Machine-learning estimates, not calculations

Formula; Method; Remark; Result
Sc2C(01-11) on HgCdO2(100); ML-estimated r²SCAN+rVV10; this method failed a lab check: work of separation; ideal work of separation (W_sep) 5.9 J m⁻²
CrB(111) on SrZn2As2(10-11); ML-estimated r²SCAN+rVV10; this method failed a lab check: work of separation; ideal work of separation (W_sep) 1.58 J m⁻²
MgB2(10-10) on PdGe(011); ML-estimated r²SCAN+rVV10; -; ideal work of separation (W_sep) 2.17 J m⁻²
Hf3AlN(001) on DyH2(111); ML-estimated r²SCAN+rVV10; -; ideal work of separation (W_sep) 1.84 J m⁻²
hexagonal C(0001) on VP(10-10); ML-estimated r²SCAN+rVV10; -; ideal work of separation (W_sep) 0.35 J m⁻²
Fe(110)/C(001) (diamond structure) interface; ML-estimated r²SCAN+rVV10; this method failed its lab check; separation work 3.7 J m⁻²
In(110) on Ru7B3(10-10); ML-estimated r²SCAN+rVV10; -; ideal work of separation (W_sep) 2.85 J m⁻²
Re(0001)/TaB(101) (CrB structure) interface; ML-estimated r²SCAN+rVV10; this method has passed no lab check, and failed one on pairs that react; separation work 5.22 J m⁻²